Estimated by a model fitted to DFT

[ML-r2SCAN+rVV10] hexagonal WN(10-12) grown on L12 NbIr3(100): W_sep = 6.4 J m-2
[ML-r2SCAN+rVV10] Ce(111) on top of SrHfO3(001) (remark: this method failed a lab check: a work of adhesion's change between two substrates): W_sep = 1.75 J m-2
[ML-r2SCAN+rVV10] fcc Au(110) grown on enargite-type Cu3PSe4(110) (remark: this method failed a lab check: work of separation): W_sep = 0.89 J m-2
[ML-r2SCAN+rVV10] tetragonal FePd(001) grown on α-CdP2(110) (remark: this method failed a lab check: work of separation): W_sep = 2.47 J m-2
[ML-r2SCAN+rVV10] F-43m BP(111)B on R-3m RbLaO2(0001): W_sep = 0.63 J m-2
[ML-r2SCAN+rVV10] cubic ThN(100) grown on hexagonal WN(10-10): W_sep = 2.89 J m-2
[ML-r2SCAN+rVV10] hcp Os(0001) grown on cubic SiC2N4(111) (remark: this method failed a lab check: work of separation): W_sep = 1.46 J m-2
[ML-r2SCAN+rVV10] hexagonal Ti2GaC(0001) grown on cubic BaO(100) (remark: this method failed a lab check: work of separation): W_sep = 1.51 J m-2
[ML-r2SCAN+rVV10] cubic Ir(111) grown on cubic CaS(100) (remark: this method failed a lab check: work of separation): W_sep = 1.41 J m-2
[ML-r2SCAN+rVV10] rutile CoF2(100) grown on tetragonal ZnF2(110): W_sep = 0.85 J m-2
[ML-r2SCAN+rVV10] C2/m Ni3Sn4(20-1) on R-3m CuInO2(01-12) (remark: this method failed a lab check: work of separation): W_sep = 1.08 J m-2
[ML-r2SCAN+rVV10] hexagonal Nd(0001) grown on orthorhombic Ni2Ge(100): W_sep = 3.09 J m-2
[ML-r2SCAN+rVV10] P63/mmc V2AlC(0001) on R-3 ZnSnF6(01-12) (remark: this method failed a lab check: work of separation): W_sep = 2.57 J m-2
[ML-r2SCAN+rVV10] orthorhombic Pd7Se4(110) grown on hexagonal Mg(0001): W_sep = 2.54 J m-2
[ML-r2SCAN+rVV10] Fm-3m TbTe(100) on Pnma Nb2C(201): W_sep = 1.88 J m-2
[ML-r2SCAN+rVV10] cubic NbO(110) grown on orthorhombic NbB(001): W_sep = 3.36 J m-2